Estimates, from a fitted model

Cs2Ca2(SeO4)3 (RT): ML-estimated optical refractive index = 1.61
Sr0.25Ca0.75F2 (RT): ML-estimated optical refractive index = 1.49
Nd3Te3Pb2F11 (RT): ML-estimated optical refractive index = 2.04